Surrogate-model predictions

Formula & Method & Remark & Work of separation [J/m²] \\
\hline
Pm-3n Mo3Ga(110)/Fm-3m LiF(100) stack & estimated r2SCAN+rVV10 & this method failed a lab check: work of separation & 0.88 \\
Fm-3m Au(110)/I4/m Ti5Se4(100) stack & estimated r2SCAN+rVV10 & - & 1.59 \\